Estimates, from a fitted model

ML-estimated bandgap [eV]
BaZnGeS4 (Ama2) | 3.5
FeTe₀.₈S₀.₂ | 0.55
Ba₂InSe₅Tb | 2.3
Al0.71In0.29As0.75Sb0.25 | 1.6
GdIn3Te0.6S5.4 | 1.4
Dy4Se3S4 | 1.6
Fe₁.₈Al₀.₂O₃ | 2.3
Si₃.₈₈Ge₀.₁₂P₄Ru | 1.9
RuS₃Tb | 0.76
BaMnOS | 2.3
BaBiCl₂S | 1.7
AgMnP₂Pr | 0.59
PtS₆Si₂ | 1.7
Ag₃RbSe₅Tb₂ | 1.7
Cu2EuS4Si0.8Sn0.2 | 2.3
GeO₂Se₂Sr₂ | 2.9
Al₃P₅Yb₂ | 1.3
Lu₀.₂₇Er₀.₇₃VO₄ (I4₁/amd) | 3.7
CdS₀.₉₈Se₀.₀₂ | 2.4
La2SCuO6 | 2.8
HoLaOS₂ | 2.7
Ge₀.₄₄Pb₀.₈Se₀.₅₆Te₀.₂ | 0.56
Cd₀.₈₅Pd₀.₁₅Cl₂ | 3.3
Ba₄Bi₆O₁₃ | 2.7